Estimated by a model fitted to DFT

| Compound | Space group | Case | Functional | Migration barrier [eV] |
|---|---|---|---|---|
| cuprite dicopper oxide | Pn-3m | Co<sub>i</sub> diffusion, neutral charge state | surrogate HSE06 | 0.51 |
| ordered ferroelectric HZO | Pc | Cu<sub>i</sub> diffusion, 2+ charge state | estimated r²SCAN | 1.71 |
| zinc-blende boron arsenide | F-43m | vacancy-assisted diffusion of substitutional Sb on B sites, 1- charge state | estimated HSE06 | 4.14 |
| zinc(II) oxide (ZnO) | - | Mo<sub>i</sub> diffusion, 3+ charge state | ML-r²SCAN | 1.25 |
| rutile stannic oxide | P4<sub>2</sub>/mnm | S<sub>i</sub> diffusion, 2- charge state | ML-HSE06 | 0.53 |
| rhombohedral lanthanum aluminum oxide | R-3c | Ta<sub>i</sub> diffusion, 2+ charge state | ML-predicted r²SCAN | 1.83 |
| gallium(III) phosphide (GaP) | - | Br<sub>i</sub> diffusion, 3+ charge state | ML-HSE06 | 1.8 |
| fluorite-type calcium fluoride | Fm-3m | Pd<sub>i</sub> diffusion, 2+ charge state | ML-r²SCAN | 2.15 |
| magnesia (MgO) | - | Se<sub>i</sub> diffusion, neutral charge state | ML-estimated r²SCAN | 0.87 |
| GaN | P63mc | Au migration by the interstitial mechanism, wurtzite, charge -1 | ML-estimated r²SCAN | 0.92 |
| titanium mononitride (TiN) | - | vacancy-assisted diffusion of substitutional vanadium on N sites | ML-r²SCAN | 3.81 |
| AlN | P63mc | C migration by the interstitial mechanism, wurtzite, charge 0 | estimated r²SCAN | 1.83 |
| tetragonal zirconium oxide | P4<sub>2</sub>/nmc | vacancy-assisted diffusion of substitutional C on O sites, neutral charge state | estimated r²SCAN | 2.23 |
| orthorhombic yttrium trifluoride | Pnma | N<sub>i</sub> diffusion, 1+ charge state | estimated HSE06 | 1.1 |
| tetragonal stannous oxide | P4/nmm | Fe<sub>i</sub> diffusion, 2+ charge state | ML-r²SCAN | 0.66 |
| orthorhombic disilicon dinitride oxide | Cmc2<sub>1</sub> | Ru<sub>i</sub> diffusion, 2+ charge state | surrogate HSE06 | 0.83 |
| rutile titania | P4<sub>2</sub>/mnm | Pt<sub>i</sub> diffusion, neutral charge state | ML-estimated r²SCAN | 1 |
| SiC | F-43m | P migration by the interstitial mechanism, 3C, charge +3 | ML-estimated HSE06 | 2.4 |
| zircon-type ZrSiO<sub>4</sub> | I4<sub>1</sub>/amd | vacancy-assisted diffusion of substitutional I on O sites, 3+ charge state | estimated r²SCAN | 3.11 |
| TiSi2 | Fddd | Fe migration by the vacancy mechanism, C54, on Si's site, paired with a vacancy of Si | surrogate r²SCAN | 1.19 |
| Y2O3 | Ia-3 | Ar migration by the interstitial mechanism, bixbyite, charge 0 | ML-r²SCAN | 1.38 |
| rhombohedral yttrium oxyfluoride | R-3m | vacancy-assisted diffusion of substitutional C on Y sites, 2- charge state | estimated HSE06 | 2.9 |
| gallium antimonide (GaSb) | - | vacancy-assisted diffusion of substitutional Ti on Ga sites, 2+ charge state | surrogate r²SCAN | 1.7 |
| diamond-cubic carbon | Fd-3m | vacancy-assisted diffusion of substitutional Ca on C sites, 2- charge state | estimated r²SCAN | 9.09 |
| Ga2O3 | C2/m | C migration by the interstitial mechanism, β-phase, charge +2 | ML-predicted HSE06 | 1.31 |
| copper (Cu) | - | vacancy-assisted diffusion of substitutional B on Cu sites | ML-r²SCAN | 0.91 |
| Si3N4 | P63/m | As migration by the interstitial mechanism, β-phase, charge 0 | ML-predicted r²SCAN | 0.28 |
| zinc(II) selenide (ZnSe) | - | Hf<sub>i</sub> diffusion, 2+ charge state | ML-estimated r²SCAN | 1.35 |
| hexagonal boron nitride | P6<sub>3</sub>/mmc | Cr<sub>i</sub> diffusion, 1+ charge state | surrogate r²SCAN | 0.28 |
| Y3Al5O12 | Ia-3d | Cl migration by the vacancy mechanism, garnet, on O's site, paired with a vacancy of O, charge +1 | ML-r²SCAN | 3.61 |
| rock-salt titanium monocarbide | Fm-3m | vacancy-assisted diffusion of substitutional As on C sites | ML-predicted r²SCAN | 4.59 |
| rock-salt tantalum monocarbide | Fm-3m | vacancy-assisted diffusion of substitutional Cl on C sites | ML-estimated r²SCAN | 3.54 |